Estimated by a model fitted to DFT

zinc-blende InP, hafnium dopant on an indium site next to an oxygen dopant on a phosphorus site (Hf$_{\mathrm{In}}$–O$_{\mathrm{P}}$); estimated DFT-HSE06; binding energy E$_{b}$ for Fermi energy at mid-gap (energy cost of separating the pair) -0.11 eV
m-ZrO$_{2}$, calcium dopant on a zirconium site next to a vacant zirconium site (Ca$_{\mathrm{Zr}}$–Va$_{\mathrm{Zr}}$); estimated DFT-HSE06; binding energy E$_{b}$ for Fermi energy at the conduction band edge (energy cost of separating the pair) -1.05 eV
zinc-blende GaAs, oxygen dopant on an arsenic site next to an oxygen interstitial defect (O$_{\mathrm{As}}$–O$_{\mathrm{i}}$); estimated DFT-HSE06; binding energy E$_{b}$ for (O$_{\mathrm{As}}$-O$_{\mathrm{i}}$)[1−] formed from O$_{\mathrm{As}}$[1−] + O$_{\mathrm{i}}$[0] (energy cost of separating the pair) 0.91 eV
α-SnO, phosphorus dopant on an oxygen site next to an yttrium dopant on a tin site (P$_{\mathrm{O}}$–Y$_{\mathrm{Sn}}$); estimated DFT-HSE06; binding energy E$_{b}$ for (P$_{\mathrm{O}}$-Y$_{\mathrm{Sn}}$)[0] formed from P$_{\mathrm{O}}$[1−] + Y$_{\mathrm{Sn}}$[1+] (energy cost of separating the pair) 0.3 eV
diamond-cubic Ge (Fd-3m), Ag on Ge's site next to interstitial Li; ML-predicted DFT-HSE06; binding energy E$_{b}$ for (Ag$_{\mathrm{Ge}}$-Li$_{\mathrm{i}}$)[1−] formed from Ag$_{\mathrm{Ge}}$[2−] + Li$_{\mathrm{i}}$[1+] (energy cost of separating the pair) 0.81 eV
Si$_{2}$N$_{2}$O (Cmc2$_{1}$, no. 36), phosphorus dopant on a silicon site next to a copper interstitial defect (P$_{\mathrm{Si}}$–Cu$_{\mathrm{i}}$); estimated DFT-HSE06; binding energy E$_{b}$ for Fermi energy at the valence band edge (energy cost of separating the pair) -1.51 eV
bixbyite In$_{2}$O$_{3}$ (Ia$\bar{3}$, no. 206), gallium dopant on an indium site next to a scandium dopant on an indium site (Ga$_{\mathrm{In}}$–Sc$_{\mathrm{In}}$); ML-DFT-HSE06; binding energy E$_{b}$ for Fermi level at the host's own trapped hole's level (energy cost of separating the pair) 0.05 eV
cuprite Cu$_{2}$O, lithium dopant on a copper site next to a hydrogen interstitial defect (Li$_{\mathrm{Cu}}$–H$_{\mathrm{i}}$); estimated DFT-HSE06; binding energy E$_{b}$ for Fermi energy at the valence band edge (energy cost of separating the pair) 0.38 eV
wurtzite AlN, silicon dopant on an aluminum site next to a tungsten dopant on an aluminum site (Si$_{\mathrm{Al}}$–W$_{\mathrm{Al}}$); ML-DFT-HSE06; binding energy E$_{b}$ for (Si$_{\mathrm{Al}}$-W$_{\mathrm{Al}}$)[4+] formed from Si$_{\mathrm{Al}}$[1+] + W$_{\mathrm{Al}}$[3+] (energy cost of separating the pair) -1.66 eV
MgO (Fm-3m), Se on O's site next to interstitial Cl; surrogate DFT-HSE06; binding energy E$_{b}$ for neutral defects (energy cost of separating the pair) 0.35 eV
zircon-type HfSiO$_{4}$, selenium dopant on an oxygen site next to a zinc dopant on a silicon site (Se$_{\mathrm{O}}$–Zn$_{\mathrm{Si}}$); ML-DFT-HSE06; binding energy E$_{b}$ for Fermi energy at the conduction band edge (energy cost of separating the pair) -0.04 eV
wurtzite ZnO, copper interstitial defect next to a fluorine interstitial defect (Cu$_{\mathrm{i}}$–F$_{\mathrm{i}}$); estimated DFT-HSE06; binding energy E$_{b}$ for neutral defects (energy cost of separating the pair) 2.76 eV
alpha-quartz SiO$_{2}$ (P3$_{2}$21, no. 154), calcium dopant on a silicon site next to a vacant silicon site (Ca$_{\mathrm{Si}}$–Va$_{\mathrm{Si}}$); surrogate DFT-HSE06; binding energy E$_{b}$ for (Ca$_{\mathrm{Si}}$-Va$_{\mathrm{Si}}$)[4−] formed from Ca$_{\mathrm{Si}}$[2−] + Va$_{\mathrm{Si}}$[2−] (energy cost of separating the pair) -0.28 eV
2H-WSe$_{2}$ (P6$_{3}$/mmc, no. 194), titanium dopant on a tungsten site next to a sodium interstitial defect (Ti$_{\mathrm{W}}$–Na$_{\mathrm{i}}$); ML-predicted DFT-HSE06; binding energy E$_{b}$ for (Ti$_{\mathrm{W}}$-Na$_{\mathrm{i}}$)[0] formed from Ti$_{\mathrm{W}}$[1−] + Na$_{\mathrm{i}}$[1+] (energy cost of separating the pair) 0.47 eV
diamond cubic Si (Fd-3m), Br on Si's site next to interstitial Mn; surrogate DFT-HSE06; binding energy E$_{b}$ for (Br$_{\mathrm{Si}}$-Mn$_{\mathrm{i}}$)[1+] formed from Br$_{\mathrm{Si}}$[0] + Mn$_{\mathrm{i}}$[1+] (energy cost of separating the pair) 1.23 eV
C (Fd-3m), Mg on C's site next to interstitial F; ML-estimated DFT-HSE06; binding energy E$_{b}$ for neutral defects (energy cost of separating the pair) 4.57 eV
4H-SiC, platinum dopant on a silicon site next to a scandium dopant on a carbon site (Pt$_{\mathrm{Si}}$–Sc$_{\mathrm{C}}$); surrogate DFT-HSE06; binding energy E$_{b}$ for (Pt$_{\mathrm{Si}}$-Sc$_{\mathrm{C}}$)[0] formed from Pt$_{\mathrm{Si}}$[0] + Sc$_{\mathrm{C}}$[0] (energy cost of separating the pair) 1.91 eV
m-HfO$_{2}$, carbon interstitial defect next to a sodium interstitial defect (C$_{\mathrm{i}}$–Na$_{\mathrm{i}}$); ML-predicted DFT-HSE06; binding energy E$_{b}$ for (C$_{\mathrm{i}}$-Na$_{\mathrm{i}}$)[3−] formed from C$_{\mathrm{i}}$[3−] + Na$_{\mathrm{i}}$[0] (energy cost of separating the pair) 1.38 eV
rutile SnO2 (P42/mnm), Zr on Sn's site next to interstitial O; estimated DFT-HSE06; binding energy E$_{b}$ for (Zr$_{\mathrm{Sn}}$-O$_{\mathrm{i}}$)[1+] formed from Zr$_{\mathrm{Sn}}$[0] + O$_{\mathrm{i}}$[1+] (energy cost of separating the pair) 0.63 eV
CuAu-I ordered In$_{0.5}$Ga$_{0.5}$As, beryllium dopant on an indium site next to a lithium interstitial defect (Be$_{\mathrm{In}}$–Li$_{\mathrm{i}}$), ordered mixed crystal; ML-estimated DFT-HSE06; binding energy E$_{b}$ for neutral defects (energy cost of separating the pair) 0.92 eV
anatase TiO$_{2}$, aluminum dopant on a titanium site next to a scandium dopant on a titanium site (Al$_{\mathrm{Ti}}$–Sc$_{\mathrm{Ti}}$); estimated DFT-HSE06; binding energy E$_{b}$ for (Al$_{\mathrm{Ti}}$-Sc$_{\mathrm{Ti}}$)[2−] formed from Al$_{\mathrm{Ti}}$[1−] + Sc$_{\mathrm{Ti}}$[1−] (energy cost of separating the pair) -0.09 eV
HfZrO4 (Pc), F on O's site next to interstitial Hf, an ordered alloy; ML-estimated DFT-HSE06; binding energy E$_{b}$ for Fermi level at the host's own trapped hole's level (energy cost of separating the pair) -0.59 eV
InGaZnO$_{4}$ (P2/m, no. 10), magnesium dopant on an indium site next to a sodium dopant on a zinc site (Mg$_{\mathrm{In}}$–Na$_{\mathrm{Zn}}$), ordered mixed crystal; surrogate DFT-HSE06; binding energy E$_{b}$ for Fermi energy at the conduction band edge (energy cost of separating the pair) -0.33 eV
beta-Si$_{3}$N$_{4}$ (P6$_{3}$/m, no. 176), magnesium dopant on a silicon site next to a beryllium interstitial defect (Mg$_{\mathrm{Si}}$–Be$_{\mathrm{i}}$); ML-estimated DFT-HSE06; binding energy E$_{b}$ for (Mg$_{\mathrm{Si}}$-Be$_{\mathrm{i}}$)[2−] formed from Mg$_{\mathrm{Si}}$[2−] + Be$_{\mathrm{i}}$[0] (energy cost of separating the pair) 0.48 eV
alpha-Al2O3 (R-3c), Na on Al's site next to Zr on Al's site; ML-estimated DFT-HSE06; binding energy E$_{b}$ for (Na$_{\mathrm{Al}}$-Zr$_{\mathrm{Al}}$)[1−] formed from Na$_{\mathrm{Al}}$[2−] + Zr$_{\mathrm{Al}}$[1+] (energy cost of separating the pair) 1.25 eV
wurtzite GaN (P63mc), Ge on Ga's site next to Sr on Ga's site; surrogate DFT-HSE06; binding energy E$_{b}$ for (Ge$_{\mathrm{Ga}}$-Sr$_{\mathrm{Ga}}$)[1+] formed from Ge$_{\mathrm{Ga}}$[1+] + Sr$_{\mathrm{Ga}}$[0] (energy cost of separating the pair) 0.28 eV
zinc-blende Si$_{0.5}$Ge$_{0.5}$, boron dopant on a silicon site next to a phosphorus dopant on a germanium site (B$_{\mathrm{Si}}$–P$_{\mathrm{Ge}}$), ordered mixed crystal; ML-predicted DFT-HSE06; binding energy E$_{b}$ for (B$_{\mathrm{Si}}$-P$_{\mathrm{Ge}}$)[0] formed from B$_{\mathrm{Si}}$[1−] + P$_{\mathrm{Ge}}$[1+] (energy cost of separating the pair) 0.3 eV
cubic BAs (F$\bar{4}$3m, no. 216), copper interstitial defect next to a lithium interstitial defect (Cu$_{\mathrm{i}}$–Li$_{\mathrm{i}}$); ML-estimated DFT-HSE06; binding energy E$_{b}$ for (Cu$_{\mathrm{i}}$-Li$_{\mathrm{i}}$)[0] formed from Cu$_{\mathrm{i}}$[1−] + Li$_{\mathrm{i}}$[1+] (energy cost of separating the pair) 1.06 eV
wurtzite BeO (P63mc), N on O's site next to interstitial H; ML-DFT-HSE06; binding energy E$_{b}$ for neutral defects (energy cost of separating the pair) 6.54 eV
rutile GeO$_{2}$ (P4$_{2}$/mnm, no. 136), boron dopant on a germanium site next to a zinc dopant on a germanium site (B$_{\mathrm{Ge}}$–Zn$_{\mathrm{Ge}}$); estimated DFT-HSE06; binding energy E$_{b}$ for Fermi energy at mid-gap (energy cost of separating the pair) -0.42 eV
BN (F-43m), B on N's site next to Li on B's site; ML-estimated DFT-HSE06; binding energy E$_{b}$ for (B$_{\mathrm{N}}$-Li$_{\mathrm{B}}$)[3+] formed from B$_{\mathrm{N}}$[1+] + Li$_{\mathrm{B}}$[1+] + h⁺ (energy cost of separating the pair) 5.15 eV